Estimates for ideal, clean interfaces

estimated r2SCAN+rVV10 predicts that Fm-3m YPo(100) on P42/mnm IrO2(110) has a work per unit area to separate the interface into two free surfaces of 3.56 J m⁻².
estimated r2SCAN+rVV10 gives P$\bar{3}$m1 Ta$_2$C (0001) deposited on Pm$\bar{3}$n V$_3$Si (110) a work per unit area to separate the interface into two free surfaces of 5.01 J m⁻².
estimated r2SCAN+rVV10 predicts that Fm$\bar{3}$m ScB$_{12}$ (110) deposited on I$\bar{4}$2d ZnSnSb$_2$ (110) (remark: this method failed a lab check: work of separation) has a work per unit area to separate the interface into two free surfaces of 1.92 J m⁻².
estimated r2SCAN+rVV10 predicts that I4/mcm Hf2Ge(211) on Pnma MoGe2(100) has a work per unit area to separate the interface into two free surfaces of 3.38 J m⁻².